Estimates from a network trained on simulations for materials that may not exist (not simulated directly).

With ML-r2SCAN+rVV10, we obtain for CuAu(101) on Ti-ended Ti2AlC(0001) (211 MAX structure) (remark: this method failed a lab check) an interfacial work of separation of 4.24 J/m2. Calculations on Mn<sub>2</sub>Nb<sub>12</sub>Co<sub>3</sub>NiTe<sub>16</sub> (No. 71) with ML-r²SCAN yield an incompressibility of 43.9 GPa. Calculations on amorphous Ge52Te34S14 with ML-r²SCAN (remark: a learned potential made the glass) yield an ε<sub>s</sub> of 28.8. Calculations on melt-quenched amorphous Hf–As–Se (20 at.% Hf, 70 at.% As and 10 at.% Se) with ML-r2SCAN+rVV10 (remark: a learned potential made the glass) yield an elastic modulus of 50.6 GPa. Calculations on melt-quenched amorphous Si<sub>0.45</sub>Ta<sub>0.28</sub>Mg<sub>0.27</sub>O<sub>1.87</sub> with ML-r²SCAN (remark: a learned potential made the glass) yield a formation energy per atom of -2.94 eV/atom. With ML-r2SCAN with HSE06 band edges, we obtain for N on S's site in Co2CdGeTe2S2 (C2) (remark: further charges may be stable) a (-1/0) CTL above the VBM of 0.12 eV. With ML-r2SCAN+rVV10, we obtain for amorphous Y49Ti30Sc12Fe9 oxide (remark: a learned potential made the glass) an elastic modulus of 119 GPa. Calculations on a neutral nitrogen vacancy defect in AlB<sub>3</sub>C<sub>3</sub>N<sub>2</sub> (No. 39) (N-rich limit) with ML-r²SCAN yield a defect formation energy of 6.87 eV. With ML-r2SCAN+rVV10, we obtain for MgIn<sub>2</sub>TeS<sub>2</sub> (No. 15) a hole mass of 0.60 m0. With ML-r²SCAN, we obtain for calcium protactinium nitride (Ca<sub>2</sub>PaN<sub>3</sub>) (No. 71) a static relative permittivity of 38.5. With ML-r²SCAN, we obtain for francium thallium fluoride (Fr<sub>4</sub>TlF<sub>5</sub>) (No. 79) a hole mass of 2.05 m0. With ML-r²SCAN, we obtain for Ba<sub>2</sub>MgB<sub>6</sub>O<sub>12</sub> (No. 148) a static relative permittivity of 7.4.